These calculated values have been blurred a little, so none is exact

We ran approximate hybrid DFT (HSE06) on W on Hf's site next to a vacancy of O in monoclinic HfO2 [P21/c] and found that its binding energy (positive if they attract) (W_Hf(-1) + v_O(-1) → W_Hf–v_O(-2)) is 1.82 eV. When the H–Zn complex (H_{i}–Zn_{Al}) in α-alumina [R-3c, rhombohedral] is calculated with approximate hybrid DFT (HSE06), the binding energy (positive if they attract) (between neutral defects) is 5.83 eV. When the H–Mg complex (H_{i}–Mg_{Ga}) in beta-gallium oxide [C2/m, monoclinic] is calculated with approximate hybrid DFT (HSE06), the binding energy (positive if they attract) (Mg_Ga(-1) + H_i(+1) → Mg_Ga–H_i(0)) is 0.59 eV.